# Properties predicted by machine learning for known or invented materials (not calculations)

Compound  Space group  Functional  Absorption cross section per unit volume of a small sphere in water from 700 to 1350 nm [μm²/μm³]
WNbGaS  P-4m2  ML-r2SCAN  4.26
La2IrAu2  C2/m  ML-r2SCAN  6.53
Pu₄Ag₃In  Pmm2  ML-r2SCAN  5.27
Ba₃Al₆In₆Rh₂Au  I4mm  ML-r2SCAN  5.12
La6SiTe2S3  R-3m  ML-r2SCAN  17.3
Mg₃Ni₂Zn₂Ga₄  P-3m1  ML-r2SCAN  4.13
Cd8Sn3Hg2O12  R-3m  ML-r2SCAN  9.8
K₄IrH₆  P2₁/c  ML-r2SCAN  17.4
Cr₃MnNi₁₂  P4/mmm  ML-r2SCAN  3.78
Nb₆S₅O  C2/m  ML-r2SCAN  3.89
ScHfSn  I4/mmm  ML-r2SCAN  5.91
Zn3Ge4Pd7Rh6  Cmme  ML-r2SCAN  4.88